Machine-learning estimates, not calculations

- ceria (CeO2), O-F pair (O(Ce)–F(i)): ML-HSE06 complex binding energy (Fermi energy at mid-gap, energy cost of separating the pair) 0.94 eV
- cubic BAs (F-43m, cubic), Fe-Ge pair (Fe(B)–Ge(B)): ML-HSE06 (remark: shallow levels aren't counted) (2+/0) transition level above the valence band 0.34 eV